Estimated by a model fitted to DFT

Calculations on mobile interstitial F with charge -1 in TiO2 [I41/amd] (anatase) with ML-estimated r2SCAN yield a migration energy of 0.61 eV. Calculations on interstitial Mn, q = +2 in wurtzite AlN with ML-predicted r2SCAN yield a kinetic barrier to long-range diffusion of 1.97 eV. Calculations on the -1 state of mobile interstitial Br in LiTaO3 (rhombohedral) with ML-predicted r2SCAN yield a migration enthalpy of 1.14 eV. Calculations on interstitially diffusing Pt in the +1 charge state in BN [P63/mmc] (hexagonal) with estimated r2SCAN yield a hopping barrier for long-range diffusion of 0.39 eV. Calculations on La in interstitial configuration with charge +1 in diamond with ML-estimated r2SCAN yield a migration barrier of 3.68 eV. Calculations on interstitial Na atoms in the +1 charge state in ZrO2 [P21/c] (monoclinic) with estimated HSE06 yield a diffusion barrier of 2.29 eV. With surrogate r2SCAN, we obtain for Bi hopping via vacancies in SiC [F-43m] (3C, on Si's site, paired with a vacancy of Si, charge +1) a diffusion barrier of 6.39 eV. Calculations on the Ni interstitial [0] in SiGe [F-43m] (ordered zinc-blende) with ML-predicted HSE06 yield a rate-limiting migration barrier of 0.46 eV. With ML-HSE06, we obtain for P(i)^+3 in SiO2 [P3221] (α-quartz) a rate-limiting migration barrier of 1.18 eV. With ML-estimated HSE06, we obtain for the In interstitial [+3] in polar orthorhombic HfO2 a migration enthalpy of 2.17 eV. Calculations on La(i)^+1 in GaSb (zinc-blende) with estimated r2SCAN yield an energy barrier for diffusion (excluding formation) of 1.16 eV. With ML-estimated HSE06, we obtain for diffusing Fe interstitials [+1] in BeO (wurtzite) a migration barrier of 1 eV.